Calculated results with some random noise added

At the approximate r2SCAN level, interstitially diffusing Li with charge +1 in α-Al2O3 shows a migration enthalpy (within the (0 0 1) plane) of 2.74 eV.
According to approximate HSE06, Ta on the Zr sublattice paired with one Sc atom in place of a host Zr atom at nearest-neighbour distance in monoclinic ZrO2 has a ε(0/-1) measured down from the conduction band edge of 0.65 eV.